Surrogate-model predictions

Zn(0001) on a ScN(001) substrate by estimated r2SCAN+rVV10 (remark: this method failed its lab check) -> work of separation 1.1 J/m²
hexagonal Be(101̄0)/cubic Sc₃InN(100) junction by estimated r2SCAN+rVV10 -> work of separation 2.62 J/m²
tetragonal SnO₂(110)/orthorhombic Na₂PtO₂(001) junction by estimated r2SCAN+rVV10 -> work of separation 1.13 J/m²
hexagonal SrIn₂P₂(0001)/cubic Ar(110) junction by estimated r2SCAN+rVV10 -> work of separation 0.14 J/m²
hexagonal TiSe(101̄0)/antiperovskite Sr₃BiN(110) junction by estimated r2SCAN+rVV10 (remark: this method failed a lab check: work of separation) -> work of separation 0.6 J/m²
WC-type MoP(101̄0)/trigonal MgBe₂N₂(101̄1) junction by estimated r2SCAN+rVV10 (remark: this method failed a lab check: work of separation) -> work of separation 0.73 J/m²
Pm-3m LuPd(111) on Pnma FeB(110) by estimated r2SCAN+rVV10 -> work of separation 3.2 J/m²
AuCu3-type TmIn₃(100)/cubic Laves phase PrPt₂(110) junction by estimated r2SCAN+rVV10 -> work of separation 2.91 J/m²
fcc Cu(110)/orthorhombic Pd₂B(101) junction by estimated r2SCAN+rVV10 -> work of separation 3.11 J/m²
tetragonal Ti₅Se₄(110)/trigonal Ti₃O(101̄0) junction by estimated r2SCAN+rVV10 -> work of separation 2.11 J/m²
Fm-3m Pd(110) on I-42m Cu2HgGeS4(103) by estimated r2SCAN+rVV10 (remark: this method failed a lab check: work of separation) -> work of separation 2.29 J/m²
hexagonal Co(101̄1)/tetragonal MnIr(101) junction by estimated r2SCAN+rVV10 -> work of separation 4.67 J/m²
Os(0001) on ZnAl2O4(001) (spinel structure) by estimated r2SCAN+rVV10 (remark: this method failed a lab check: a work of adhesion's change between two substrates) -> work of separation 1.08 J/m²
tetragonal Mo₂B(211)/orthorhombic Ni₃B(001) junction by estimated r2SCAN+rVV10 -> work of separation 5.21 J/m²
P4/mmm MnPt(001) on F-43m BeTe(100) by estimated r2SCAN+rVV10 (remark: this method failed a lab check: work of separation) -> work of separation 1.92 J/m²
tetragonal BaNb₄O₆(001)/tetragonal NbAs(001) junction by estimated r2SCAN+rVV10 -> work of separation 2.66 J/m²
fcc Cu(110)/tetragonal K₂HgO₂(110) junction by estimated r2SCAN+rVV10 (remark: this method failed a lab check: work of separation) -> work of separation 1.35 J/m²
tetragonal BaTiO₃(110)/orthorhombic Sc₂Te₃(001) junction by estimated r2SCAN+rVV10 -> work of separation 1.26 J/m²
Fm-3m Ir(110) on Cmc21 Ag2GeS3(100) by estimated r2SCAN+rVV10 (remark: this method failed a lab check: work of separation) -> work of separation 2.16 J/m²
Pnma IrGe(001) on P3221 SiO2(10-10) by estimated r2SCAN+rVV10 (remark: this method failed a lab check: work of separation) -> work of separation 1.9 J/m²
WC-type ZrTe(101̄0)/α-Ti₃AlC₂(0001) junction by estimated r2SCAN+rVV10 -> work of separation 2.68 J/m²
fcc Al(100)/cubic ScPdSb(100) junction by estimated r2SCAN+rVV10 (remark: this method failed a lab check: work of separation) -> work of separation 2.03 J/m²
tetragonal TeO₂(100)/orthorhombic BaCl₂(001) junction by estimated r2SCAN+rVV10 -> work of separation 0.74 J/m²
I41/amd MoB(001) on C2/c LuNbO4(22-1) by estimated r2SCAN+rVV10 (remark: this method failed a lab check: work of separation) -> work of separation 1.21 J/m²
fcc Rh(111)/orthorhombic Sr₂Si(010) junction by estimated r2SCAN+rVV10 (remark: this method failed a lab check: work of separation) -> work of separation 3.09 J/m²
orthorhombic PtSi(100)/monoclinic Pb₂O₃(102̄) junction by estimated r2SCAN+rVV10 (remark: this method failed a lab check: work of separation) -> work of separation 2.55 J/m²
Pmc21 AlInN2(010) [wurtzite (10-10)] on Pmn21 AgCd2GaS4(110) by estimated r2SCAN+rVV10 -> work of separation 1.14 J/m²
R-3m KLaO2(0001) on P63/mmc MoS2(0001) by estimated r2SCAN+rVV10 -> work of separation 0.29 J/m²
Fd-3m ZrW2(111) on Im-3m Fe(110) by estimated r2SCAN+rVV10 -> work of separation 5.42 J/m²
orthorhombic LaRh(001)/cubic Si(111) junction by estimated r2SCAN+rVV10 (remark: this method failed a lab check: work of separation) -> work of separation 2.71 J/m²
P4/mmm MnGa(001) on P63/mmc Sr(0001) by estimated r2SCAN+rVV10 -> work of separation 1.96 J/m²
rhombohedral Fe₂O₃(101̄1)/orthorhombic NaAlF₄(010) junction by estimated r2SCAN+rVV10 -> work of separation 0.41 J/m²